Crystal	Method	Remark	Hole barrier from the first layer into the second [eV]
In0.375Al0.625P/Zn0.5625Mg0.4375S0.75Se0.25 on Al0.5Ga0.5As(001)	ML-HSE06 with spin–orbit coupling	this method failed a lab check	0.9
Al0.625Ga0.375P/Hg0.1875Zn0.8125S on GaP(110)	ML-HSE06 with spin–orbit coupling	this method failed a lab check	0.5
interface of In$_{0.5}$Ga$_{0.5}$As with Al$_{0.625}$Ga$_{0.375}$As$_{0.375}$Sb$_{0.625}$ on InP(001)	ML-HSE06 with spin–orbit coupling	this method failed a lab check	-0.3
Zn0.375Cd0.625Se/InP on ZnTe(001)	ML-HSE06 with spin–orbit coupling	this method failed a lab check	-0.4
interface of In$_{0.125}$Ga$_{0.875}$As$_{0.25}$Sb$_{0.75}$ with MgS$_{0.5625}$Te$_{0.4375}$ on InAs(001)	ML-HSE06 with spin–orbit coupling	this method failed a lab check	1.6
interface of In$_{0.125}$Al$_{0.875}$As$_{0.0625}$P$_{0.125}$Sb$_{0.8125}$ with GaP$_{0.5}$Sb$_{0.5}$ on InP(001)	ML-HSE06 with spin–orbit coupling	this method failed a lab check	0.0
MgSe/InP on InP(001)	ML-HSE06 with spin–orbit coupling	this method failed a lab check	-1.3
interface of Hg$_{0.125}$Zn$_{0.875}$S$_{0.6875}$Te$_{0.3125}$ with Si$_{0.96875}$Sn$_{0.03125}$ on GaAs(001)	ML-HSE06 with spin–orbit coupling	this method failed a lab check	-0.4
interface of GaAs$_{0.6875}$Sb$_{0.3125}$ with In$_{0.0625}$Al$_{0.875}$Ga$_{0.0625}$As on GaSb(001)	ML-HSE06 with spin–orbit coupling	this method failed a lab check	0.6
interface of In$_{0.5}$Al$_{0.5}$As$_{0.3125}$P$_{0.6875}$ with InAs$_{0.1875}$P$_{0.8125}$ on GaAs(001)	ML-HSE06 with spin–orbit coupling	this method failed a lab check	-0.4
interface of In$_{0.25}$Al$_{0.75}$P with In$_{0.625}$Al$_{0.0625}$Ga$_{0.3125}$As$_{0.625}$P$_{0.375}$ on In$_{0.375}$Al$_{0.625}$As(001)	ML-HSE06 with spin–orbit coupling	this method failed a lab check	-0.5
interface of GaSb with In$_{0.8125}$Al$_{0.1875}$As$_{0.125}$P$_{0.875}$ on InP(001)	ML-HSE06 with spin–orbit coupling	this method failed a lab check	1.3
interface of Al$_{0.25}$Ga$_{0.75}$Sb with Al$_{0.5}$Ga$_{0.5}$P$_{0.5}$Sb$_{0.5}$ on InP(001)	ML-HSE06 with spin–orbit coupling	this method failed a lab check	0.7
CdSe/CdS0.6875Se0.125Te0.1875 on In0.375Al0.625As(001)	ML-HSE06 with spin–orbit coupling	this method failed a lab check	0.0
MgTe/CdSe0.5625Te0.4375 on MgTe(110)	ML-HSE06 with spin–orbit coupling	this method failed a lab check	-0.4
interface of InAs with GaAs$_{0.125}$Sb$_{0.875}$ on GaSb(110)	ML-HSE06 with spin–orbit coupling	this method failed a lab check	-0.6
interface of Ge with AlAs$_{0.5625}$P$_{0.4375}$ on ZnSe(001)	ML-HSE06 with spin–orbit coupling	this method failed a lab check	1.4
interface of In$_{0.625}$Ga$_{0.375}$As$_{0.6875}$P$_{0.3125}$ with In$_{0.6875}$Al$_{0.0625}$Ga$_{0.25}$As$_{0.6875}$Sb$_{0.3125}$ on InP(001)	ML-HSE06 with spin–orbit coupling	this method failed a lab check	-0.5
interface of Zn$_{0.5625}$Mg$_{0.4375}$S$_{0.75}$Te$_{0.25}$ with In$_{0.5}$Al$_{0.375}$Ga$_{0.125}$P on GaAs(001)	ML-HSE06 with spin–orbit coupling	this method failed a lab check	-0.2
interface of In$_{0.1875}$Ga$_{0.8125}$As$_{0.1875}$Sb$_{0.8125}$ with Al$_{0.25}$Ga$_{0.75}$As$_{0.1875}$Sb$_{0.8125}$ on GaSb(001)	ML-HSE06 with spin–orbit coupling	this method failed a lab check	0.1
interface of Si$_{0.6875}$Ge$_{0.3125}$ with In$_{0.625}$Ga$_{0.375}$P on Si$_{0.96875}$Ge$_{0.03125}$(001)	ML-HSE06 with spin–orbit coupling	this method failed a lab check	0.2
interface of GaAs$_{0.5625}$Sb$_{0.4375}$ with In$_{0.4375}$Al$_{0.5625}$As on InAs$_{0.75}$P$_{0.25}$(001)	ML-HSE06 with spin–orbit coupling	this method failed a lab check	0.6
interface of In$_{0.4375}$Ga$_{0.5625}$Sb with In$_{0.5625}$Al$_{0.4375}$As$_{0.5625}$Sb$_{0.4375}$ on GaSb(001)	ML-HSE06 with spin–orbit coupling	this method failed a lab check	0.6
GaAs0.625P0.375/In0.4375Al0.5625As0.25P0.75 on In0.3125Ga0.6875P(001)	ML-HSE06 with spin–orbit coupling	this method failed a lab check	0.4